{"formula": "SrCa₂B₁₂O₂₁", "sg": "Pm", "xc": "ML-r²SCAN", "hole effective mass mh* [m_0]": 8.5}
{"formula": "V2AlC on AlP(001)", "xc": "ML-r²SCAN with HSE06 band edges", "remark": "this method failed a lab check", "barrier height ΦBn [eV]": 0.54}
{"formula": "α-W(110)/cubic ZnS(100) stack", "xc": "ML-r²SCAN+rVV10 with HSE06 band edges", "remark": "this method failed a lab check", "barrier height ΦBn [eV]": 1.72}
{"formula": "BaV₂SiO₈", "sg": "C2/m", "case": "neutral vanadium vacancy (Vac_V), V-rich", "xc": "ML-r²SCAN", "E_f [eV]": 12.28}
{"formula": "Rb3V5O14", "sg": "P31m", "xc": "ML-HSE", "estimated energy band gap [eV]": 3.43}
{"formula": "TiPdSe₃O₁₀", "sg": "P-1", "xc": "ML-r²SCAN+rVV10", "heat of formation [eV per atom]": -1.29}
{"formula": "Y₆Pa₂In₃Ge₁₄Au₁₁", "sg": "C2/m", "xc": "ML-r²SCAN", "heat of formation [eV per atom]": -0.54}
{"formula": "InₓGa₁₋ₓP (x = 0.5)/GaP₁₋ₓSbₓ (x = 0.4375) heterojunction, strained to InP (110)", "xc": "ML-HSE06+SOC", "remark": "this method failed a lab check", "CBO (GaP₀.₅₆₂₅Sb₀.₄₃₇₅ relative to In₀.₅Ga₀.₅P) [eV]": 0.25}
{"formula": "Ba₂MgTeO₆", "sg": "P2₁/c", "case": "single Te ↔ Mg site swap, charge: 0", "xc": "ML-r²SCAN+U", "defect formation energy E_form of a closely spaced antisite pair [eV]": 4.10}
{"formula": "CuCo₄S₈", "sg": "F-43m", "xc": "ML-GGA-PBEsol", "bulk resistivity at room temperature [μΩ cm]": 105}
{"formula": "solid solution of lithium in copper at a temperature of 900 K", "xc": "ML-r²SCAN", "Gibbs energy of GB segregation [eV]": -0.23}
{"formula": "CsCl-type NdHg(110)/tetragonal WO₃(001) stack", "xc": "ML-r²SCAN+rVV10 with HSE06 band edges", "remark": "this method failed a lab check; 4f levels left out", "barrier height ΦBn [eV]": -0.94}